{"formula": "TiAl (101) coating on CaMoO4 (112)", "xc": "ML-r2SCAN+rVV10", "remark": "this method failed a lab check", "ideal work of separation [J/m2]": 1.71}
{"formula": "Rh (111) coating on W2C (101)", "xc": "ML-r2SCAN+rVV10", "remark": "this method failed a lab check", "ideal work of separation [J/m2]": 4.65}
{"formula": "Cu(111) on Si2N2O(110) (sinoite structure)", "xc": "ML-r2SCAN+rVV10", "remark": "this method failed a lab check", "ideal work of separation [J/m2]": 1.63}
{"formula": "Mg (0001) coating on IrSi (010)", "xc": "ML-r2SCAN+rVV10", "remark": "this method failed a lab check", "ideal work of separation [J/m2]": 2.77}
{"formula": "Pt3Sn (111) coating on Pd2Si (11−21)", "xc": "ML-r2SCAN+rVV10", "remark": "this method failed a lab check", "ideal work of separation [J/m2]": 3.02}
{"formula": "Co (0001) coating on WO2 (111)", "xc": "ML-r2SCAN+rVV10", "remark": "this method failed a lab check", "ideal work of separation [J/m2]": 2.14}
{"formula": "La (001) coating on W-terminated WC (0001)", "xc": "ML-r2SCAN+rVV10", "remark": "this method failed a lab check", "ideal work of separation [J/m2]": 2.75}
{"formula": "Cu3Au(111) on Ta2C(01−12) (anti-CdI2 structure)", "xc": "ML-r2SCAN+rVV10", "remark": "this method failed a lab check", "ideal work of separation [J/m2]": 3.36}
{"formula": "Zn (0001) coating on WSi2 (001)", "xc": "ML-r2SCAN+rVV10", "remark": "this method failed a lab check", "ideal work of separation [J/m2]": 1.85}
{"formula": "Li (110) coating on LiTaO3 (10−10)", "xc": "ML-r2SCAN+rVV10", "remark": "this method failed a lab check", "ideal work of separation [J/m2]": 1.36}
{"formula": "Zr(0001) on Si3N4(10−10) (β-silicon nitride structure)", "xc": "ML-r2SCAN+rVV10", "remark": "this method failed a lab check", "ideal work of separation [J/m2]": 3.86}
{"formula": "Re (0001) coating on LiAlO2 (100)", "xc": "ML-r2SCAN+rVV10", "remark": "this method failed a lab check", "ideal work of separation [J/m2]": 0.69}
{"formula": "AgMg(110) on MgF2(110) (rutile structure)", "xc": "ML-r2SCAN+rVV10", "remark": "this method failed a lab check", "ideal work of separation [J/m2]": 0.72}
{"formula": "Au(001) on AlPO4(10−12) (berlinite structure)", "xc": "ML-r2SCAN+rVV10", "remark": "this method failed a lab check", "ideal work of separation [J/m2]": 0.43}
{"formula": "CoAl (110) coating on NbC (001)", "xc": "ML-r2SCAN+rVV10", "remark": "this method failed a lab check", "ideal work of separation [J/m2]": 2.65}
{"formula": "Ni (001) coating on TiN (001)", "xc": "ML-r2SCAN+rVV10", "remark": "this method failed a lab check", "ideal work of separation [J/m2]": 2.90}